{"compound": "Sb2S6O21", "space_group": "P-1, no. 2", "system": "(011)-oriented surface, from the bulk band edges", "method": "ML-HSE", "valence band maximum below the vacuum level [eV]": 9.78}
{"compound": "SrCu2Se2", "space_group": "Fddd", "system": "(001) surface, from the bulk band edges", "method": "ML-r²SCAN", "valence band maximum below the vacuum level [eV]": 3.93}
{"compound": "Ag2ZnGeS4", "space_group": "Pmn21, no. 31", "system": "(110)-oriented surface, from the bulk band edges", "method": "ML-r²SCAN", "valence band maximum below the vacuum level [eV]": 5.60}
{"compound": "HgCdSe2", "space_group": "Pmn21, no. 31", "system": "(100)-oriented surface, from the bulk band edges", "method": "ML-HSE", "valence band maximum below the vacuum level [eV]": 5.87}
{"compound": "ZnPO3F", "space_group": "P21/c", "system": "(10-2) surface, from the bulk band edges", "method": "ML-HSE", "valence band maximum below the vacuum level [eV]": 9.47}
{"compound": "ZnMo3O7", "space_group": "R3, no. 146", "system": "(01-12)-oriented surface, from the bulk band edges", "method": "ML-r²SCAN", "valence band maximum below the vacuum level [eV]": 5.77}
{"compound": "C13H12Br2N2Zn", "space_group": "P21, no. 4", "system": "(001)-oriented surface, from the bulk band edges", "method": "ML-HSE", "valence band maximum below the vacuum level [eV]": 6.71}
{"compound": "SrSn2O3", "space_group": "P21/m, no. 11", "system": "(11-2)-oriented surface, from the bulk band edges", "method": "ML-r²SCAN", "valence band maximum below the vacuum level [eV]": 4.59}
{"compound": "strontium tungsten oxide (SrWO4)", "space_group": "Cmcm, no. 63", "system": "(001)-oriented surface, from the bulk band edges", "method": "ML-r²SCAN", "valence band maximum below the vacuum level [eV]": 6.77}
{"compound": "yttrium sesquisulfide (Y2S3)", "space_group": "Pbcn, no. 60", "system": "(010)-oriented surface, from the bulk band edges", "method": "ML-HSE", "valence band maximum below the vacuum level [eV]": 6.23}
{"compound": "Sc7V2Bi7O26", "space_group": "Imm2, no. 44", "system": "(112)-oriented surface, from the bulk band edges", "method": "ML-HSE", "valence band maximum below the vacuum level [eV]": 6.79}
{"compound": "CsSbTe2", "space_group": "P21/c, no. 14", "system": "(110)-oriented surface, from the bulk band edges", "method": "ML-r2SCAN+rVV10", "valence band maximum below the vacuum level [eV]": 4.00}
{"compound": "Na5EuTaP4", "space_group": "Cc, no. 9", "system": "(010)-oriented surface, from the bulk band edges", "method": "ML-HSE", "valence band maximum below the vacuum level [eV]": 2.82}
{"compound": "Ag3MnF6", "space_group": "P21/c, no. 14", "system": "(001)-oriented surface, from the bulk band edges", "method": "ML-HSE", "valence band maximum below the vacuum level [eV]": 7.25}
{"compound": "CaMn4O6", "space_group": "Cmcm, no. 63", "system": "(001)-oriented surface, from the bulk band edges", "method": "ML-HSE", "valence band maximum below the vacuum level [eV]": 4.92}
{"compound": "La2BiCuS5", "space_group": "Pnma, no. 62", "system": "(011)-oriented surface, from the bulk band edges", "method": "ML-HSE", "valence band maximum below the vacuum level [eV]": 5.60}
{"compound": "GdAgO2", "space_group": "P63/mmc", "system": "(0001) surface, from the bulk band edges", "method": "ML-r²SCAN", "valence band maximum below the vacuum level [eV]": 4.04}
{"compound": "NbW2O6", "space_group": "C2/m, no. 12", "system": "(11-1)-oriented surface, from the bulk band edges", "method": "ML-r2SCAN+U", "valence band maximum below the vacuum level [eV]": 5.02}
{"compound": "CsInH4", "space_group": "I41/amd", "system": "(001) surface, from the bulk band edges", "method": "ML-r²SCAN", "valence band maximum below the vacuum level [eV]": 5.79}
{"compound": "NaSnO(PO4)", "space_group": "C2/c", "system": "(110) surface, from the bulk band edges", "method": "ML-r²SCAN", "valence band maximum below the vacuum level [eV]": 8.08}
{"compound": "AgInF3", "space_group": "P-1, no. 2", "system": "(010)-oriented surface, from the bulk band edges", "method": "ML-HSE", "valence band maximum below the vacuum level [eV]": 6.19}
{"compound": "FeGa2VO6", "space_group": "C2/c, no. 15", "system": "(11-1)-oriented surface, from the bulk band edges", "method": "ML-r2SCAN+U", "valence band maximum below the vacuum level [eV]": 5.54}
{"compound": "Ca6SnNb4O18", "space_group": "R-3m, no. 166", "system": "(10-14)-oriented surface, from the bulk band edges", "method": "ML-HSE", "valence band maximum below the vacuum level [eV]": 6.65}
{"compound": "K2CrCl3F", "space_group": "Immm, no. 71", "system": "(001)-oriented surface, from the bulk band edges", "method": "ML-r2SCAN+U", "valence band maximum below the vacuum level [eV]": 3.74}